Estimates, from a fitted model

For each compound: ML-estimated melting point [kelvins]; ML-estimated highest optical phonon frequency [cm⁻¹]; ML-estimated Debye temperature θ_D [K]; ML-estimated bulk modulus B [gigapascals]
SrAl₂SnS₆: 1300 484 270 36.2
CeNd (Pm3̄m, no. 221): 1100 128 140 27.9
Sb₃Br₂: 610 193 150 23.3
YOs: 2200 196 260 138
In2Cu: 690 169 230 73
Zr₆Co₇Sn₁₆ (Fm3̄m, no. 225): 1400 256 310 113
BBa₃Br₉: 850 511 140 19.0
scandium tribromide: 1000 283 170 15.5
MnBi₂: 770 137 140 39.5
OBr: 270 718 140 8.9
Zn₄Sc: 1200 261 370 86
Ga₂Si₇: 980 476 460 82
Bi4I3Cl9: 570 269 130 15.8
Cd₄As₂O₉: 1400 875 300 87
Cs₃CeBr₆: 980 164 120 13.3
Na₃GdI₆: 800 173 130 14.5